Estimates for ideal, clean interfaces

the BaSb2O6(10-12)/NaMgF3(101) interface was studied in ML-estimated r2SCAN+rVV10, where its interfacial work of separation equals 0.9 J/m^2. the Li2S(111)/TlErS2(0001) interface was studied in ML-estimated r2SCAN+rVV10, where its interfacial work of separation equals 0.2 J/m^2. Within ML-estimated r2SCAN+rVV10, I4/mmm NbGa3(112) on P4/mmm CuAu(001) is found to have an interfacial work of separation of 3.1 J/m^2. Within ML-estimated r2SCAN+rVV10, I4/mmm SrGa4(103) on C2/m Ga2O3(100) (remark: this method failed a lab check: work of separation) is found to have an interfacial work of separation of 0.6 J/m^2.